Output of a DFT surrogate (not calculations)

amorphous Zr0.9Sc0.1O1.95 on GaN
functional: ML-r2SCAN with hybrid band edges
remark: a learned potential made the glass; this method failed a lab check
conduction-band offset (insulator minus the semiconductor): 1.35 eV

R-3m CsICl2(01-12) on Fd-3m Si(100), fit 2
functional: ML-r2SCAN+rVV10 with HSE06 band edges
valence-band offset (film minus the substrate): -0.74 eV

NaPbB5O9 (P21/c), antimony-on-oxygen substitution (Sb_O)
functional: ML-r2SCAN with HSE06 band edges
remark: further charges may be stable
E(0/-1) - E_VBM: 3.15 eV

SrCa2Sc6O12 (P-3)
functional: ML-hybrid DFT (HSE06)
estimated energy band gap: 4.98 eV

YMg3Sc2Mo2 (P-43m)
functional: ML-DFT (r2SCAN)
ΔEf: 0.10 eV/atom

Zr2Pd on Ga2AsP(001)
functional: ML-r2SCAN with HSE06 band edges
remark: this method failed a lab check
Schottky barrier Φn: 0.87 eV

CsPaAt6 (R-3m)
functional: ML-r2SCAN, averaged at 300 K, over all directions
direction-averaged hole mass: 1.06 m_0

amorphous C61Si23H12O4 (ρ = 2.606 g/cm³)
functional: ML-r2SCAN+rVV10
remark: a learned potential made the glass
Young's modulus: 231 GPa

NaTaWO6(101) (Pnma)
functional: ML-r2SCAN+rVV10
surface energy: 0.90 J m⁻²

amorphous SiO2-doped Nb2O5 (5.8 mol% SiO2)
functional: ML-r2SCAN+rVV10
remark: a learned potential made the glass
formation energy: -2.83 eV/atom

Na5Mg4Ta3O14(110) (C2/m), from the bulk band edges
functional: ML-hybrid DFT (HSE06)
ionization energy: 6.18 eV

La4InS3 (Pm-3m)
functional: ML-DFT (r2SCAN)
bulk resistivity at room temperature: 31.7 μΩ cm

Sr2Ca3PtRh2O12 (P21/c)
functional: ML-DFT (r2SCAN)
Drude plasma energy ħΩ_p: 0.97 eV

Mg4Sn4PAs7 (F-43m)
functional: ML-DFT (r2SCAN)
estimated energy band gap: 0.81 eV

ordered LiAl0.5Ga0.5SiO4 (P2/m)
functional: ML-DFT (r2SCAN)
ΔEf: -2.78 eV/atom

amorphous SiO2/HfO2 with an oxide layer of 50% B and 50% Ho
functional: ML-DFT (r2SCAN)
remark: a learned potential made the glass; this method failed a lab check; the HfO2 is largely crystalline
Vth shift: -0.237 V

PrRh2B2(111) (Fddd)
functional: ML-RPBE
energy of nitrogen adsorption with the revised Perdew–Burke–Ernzerhof (RPBE) functional: -0.85 eV

La12RuFe6(01-12) (R-3)
functional: an ML model of the study of adsorption in HSE06 (starting from r2SCAN's structures)
HSE06 ΔE_ads(C): 1.61 eV

Sr6Bi3O2(111) (I4/mmm)
functional: ML-r2SCAN+rVV10
surface energy: 0.63 J m⁻²

Zr2Ir5AlB2 (P4/mbm)
functional: ML-DFT (r2SCAN)
ΔEf: -0.90 eV/atom

C in Ni at 500 K
functional: ML-DFT (r2SCAN)
ΔG_seg (bulk → GB): -0.82 eV

ordered PbZr0.5Ti0.5O3 (P4mm), carbon-on-oxygen substitution (C_O), Δμ at the growth limit of lowest defect ΔHf
functional: ML-r2SCAN with HSE06 band edges
remark: further charges may be stable
defect formation energy at mid-gap: 3.87 eV

Mo2Ni3Pt4 (C2/m)
functional: ML-DFT (r2SCAN)
ΔEf: -0.23 eV/atom

LuCuZnTe3 (R3m), lithium-on-zinc substitution (Li_Zn), Δμ at the growth limit of lowest defect ΔHf
functional: ML-r2SCAN+rVV10 with HSE06 band edges
remark: further charges may be stable
defect formation energy at mid-gap: -0.40 eV

Rb3(SO4)F(112) (I4/mcm)
functional: ML-DFT (r2SCAN)
surface energy: 0.31 J m⁻²

Y4FeAs2P4Rh3 (P-3m1)
functional: ML-DFT (r2SCAN)
bulk modulus K: 122 GPa

ScAl3O6(2-1-11) (P-31c)
functional: ML-r2SCAN+rVV10
surface energy: 1.88 J m⁻²

stack with a mixed oxide of cerium (50%) and vanadium (50%) between amorphous SiO2 and amorphous HfO2
functional: ML-DFT (r2SCAN)
remark: a learned potential made the glass; this method failed a lab check; the HfO2 is largely crystalline
Vth shift: -0.439 V

TmAgTe2 (P212121), interstitial Ag, in the growth that favours it most
functional: ML-r2SCAN with HSE06 band edges
remark: further charges may be stable
defect formation energy at mid-gap: 0.77 eV

Fe6Rh7Ga (R-3), (0001) surface
functional: ML-DFT (r2SCAN)
surface energy: 2.24 J m⁻²

stack with a mixed oxide of actinium (50%) and phosphorus (50%) between amorphous SiO2 and amorphous HfO2
functional: ML-DFT (r2SCAN)
remark: a learned potential made the glass; this method failed a lab check; the HfO2 is largely crystalline
Vth shift: -0.501 V

fcc Cu(111)/orthorhombic SrHfO3(010) Schottky contact
functional: ML-r2SCAN+rVV10 with HSE06 band edges
remark: this method failed a lab check
Schottky barrier Φn: 2.33 eV